Approximate values from a learned model for possibly hypothetical materials.

Calculations on a P atom occupying a Si lattice site (P_Si) in AgGaSiS4 [#82] with ML-DFT-HSE06 (remark: further charges may be stable) yield a (+/0) defect level above the top of the valence band of 2.46 eV. Calculations on the tetragonal magnesium silicon arsenide (110)/trigonal CaMg2As2(0001) interface with ML-r2SCAN+rVV10 with HSE06 band edges yield an Ev(MgSiAs2) - Ev(CaMg2As2) of -0.27 eV. With ML-DFT-r2SCAN, we obtain for CaYRh6P4 [#47] a formation energy per atom of -1.09 eV/atom. With ML-r2SCAN+rVV10, we obtain for amorphous Al66Zr23Hf11 oxide (remark: a learned potential made the glass) an energy of formation ΔEf of -3.39 eV/atom. With ML-r2SCAN+rVV10 with HSE06 band edges, we obtain for cubic gallium antimonide (110) with a cubic silver(100) overlayer (remark: this method failed a lab check) a Schottky barrier Φn of 0.56 eV. With ML-r2SCAN+U, we obtain for LiCrGeO4 [Imma] an electron effective mass m* of 0.77 mₑ. With ML-DFT-HSE06, we obtain for In2NpSnS4 [P2/m] an estimated E_gap of 0.38 eV. With ML-r2SCAN+rVV10, we obtain for an osmium(0001) contact to single-layer hafnium diselenide a work per unit area to rigidly separate the interface of 1.22 J/m². With ML-r2SCAN+rVV10, we obtain for BaLaAgSe3 [Cmcm] an electron effective mass m* of 0.76 mₑ. Calculations on Zn5As4P4 (110) [#12] (from the bulk band edges) with ML-DFT-HSE06 yield an ionization energy of 4.85 eV. With ML-r2SCAN+rVV10, we obtain for NaLi2PaS4 (110) [#44] an E_surf of 0.49 J/m². With ML-DFT-r2SCAN, we obtain for a CaBi2 contact to gallium arsenide (110) a specific interfacial energy of 0.01 J/m².